Surrogate-model predictions

crystal	method	remark	work of separation (WoS) [J/m²]
orthorhombic Pd$_3$B(001) on an orthorhombic TaB(111) substrate	estimated r2SCAN+rVV10	-	4.13
cubic ScPd$_3$(100) on a cubic Ta(111) substrate	estimated r2SCAN+rVV10	-	4.12
Cu2ZnGeS4(110) [I-42m]/MoO3(100) [Pnma] interface	estimated r2SCAN+rVV10	-	0.25
hexagonal Sc$_5$Si$_3$(0001) on a trigonal Ni$_2$In$_3$(0001) substrate	estimated r2SCAN+rVV10	-	2.93
cubic Ba$_2$MgWO$_6$(111) on an orthorhombic NdBO$_3$(011) substrate	estimated r2SCAN+rVV10	-	1.85
cubic TmAu(110) on a tetragonal Nd$_2$O$_2$Te(103) substrate	estimated r2SCAN+rVV10	this method failed a lab check: work of separation	1.37
cubic TbMg(111) on a monoclinic ZnSiO$_3$(100) substrate	estimated r2SCAN+rVV10	this method failed a lab check: work of separation	2.99
P63/mmc Zr(0001) on Pm-3m KMgF3(100)	estimated r2SCAN+rVV10	this method failed a lab check: work of separation	0.84
cubic CoAl(110) on a cubic SrTl(110) substrate	estimated r2SCAN+rVV10	-	2.13
I4/mcm CoSn2(110) on C2/c CaAl4O7(100)	estimated r2SCAN+rVV10	this method failed a lab check: work of separation	0.68
Fm-3m Pb(100) on Pnnm Ti2Se(100)	estimated r2SCAN+rVV10	-	1.94
tetragonal V$_3$B$_2$(201) on a cubic NbIr$_3$(100) substrate	estimated r2SCAN+rVV10	-	5.65